Values estimated by a neural network (not first-principles results).

We ran ML-r²SCAN+rVV10 on amorphous 63SiO2·37HfO2 (remark: a learned potential made the glass) and found that its E_form is -3.20 eV per atom. When a-Hf0.7Sc0.25Mg0.05O1.111N0.476 is calculated with ML-r²SCAN+rVV10 (remark: a learned potential made the glass), the E_form is -3.09 eV per atom.